Estimates for ideal, clean interfaces

When P6422 TaSi2(10-10) on Pm-3m MgPd(100) is calculated with ML-estimated r2SCAN+rVV10, the interface separation energy is 3.54 J m⁻².
We ran ML-estimated r2SCAN+rVV10 on MgPd (110) (Pm3̄m)/Ru₂Si (010) (Pnma) and found that its interface separation energy is 3.43 J m⁻².
We ran ML-estimated r2SCAN+rVV10 on gallium phosphate (0001) (P3₁21)/silica (101) (I4̄2d) and found that its interface separation energy is 2.96 J m⁻².
When tantalum triselenide (001) (P2₁/m)/copper monotelluride (001) (Pmmn) is calculated with ML-estimated r2SCAN+rVV10, the interface separation energy is 0.29 J m⁻².
When Pm-3m LaPb3(110) on P-3m1 MgCl2(0001) is calculated with ML-estimated r2SCAN+rVV10 (remark: this method failed a lab check: work of separation), the interface separation energy is 0.23 J m⁻².
When R-3c Al2O3(01-12) on P4/mmm K2PdCl4(001) is calculated with ML-estimated r2SCAN+rVV10, the interface separation energy is 0.39 J m⁻².
We ran ML-estimated r2SCAN+rVV10 on tungsten (110) (Im3̄m)/diniobium carbide (011) (Pnma) and found that its interface separation energy is 3.77 J m⁻².
We ran ML-estimated r2SCAN+rVV10 on lead titanate (110) (Pm3̄m)/zinc indium selenide (100) (I4̄) and found that its interface separation energy is 0.25 J m⁻².